Formula & Method & Remark & n-type barrier height [eV] \\
\hline
1L-GaTe supported on indium(101) & ML-r2SCAN+rVV10 with HSE06 band edges & this method failed a lab check & 0.41 \\
1L-ZrNCl supported on Nb2CS2 & ML-r2SCAN+rVV10 with HSE06 band edges & this method failed a lab check & 1.11 \\
1L-SnSe supported on silver(110) & ML-r2SCAN+rVV10 with HSE06 band edges & this method failed a lab check & 0.58 \\
1L-phosphorene supported on tantalum disulfide & ML-r2SCAN+rVV10 with HSE06 band edges & this method failed a lab check & 1.36 \\
1L-MoS2 supported on platinum(110) & ML-r2SCAN+rVV10 with HSE06 band edges & this method failed a lab check & 0.89 \\
1L-ZrSe2 supported on iridium(110) & ML-r2SCAN+rVV10 with HSE06 band edges & this method failed a lab check & 0.48 \\
1L-SnSe2 supported on platinum ditelluride & ML-r2SCAN+rVV10 with HSE06 band edges & this method failed a lab check & 0.15 \\
1L-GeSe supported on iridium ditelluride & ML-r2SCAN+rVV10 with HSE06 band edges & this method failed a lab check & 1.53 \\
monolayer PtS2 on NiAl(110) & ML-r2SCAN+rVV10 with HSE06 band edges & this method failed a lab check & 1.22 \\
1L-arsenene supported on platinum(100) & ML-r2SCAN+rVV10 with HSE06 band edges & this method failed a lab check & 0.92 \\
1L-antimonene supported on osmium(10-10) & ML-r2SCAN+rVV10 with HSE06 band edges & this method failed a lab check & 1.01 \\
1L-WSe2 supported on vanadium nitride (100) & ML-r2SCAN+rVV10 with HSE06 band edges & this method failed a lab check & 0.43 \\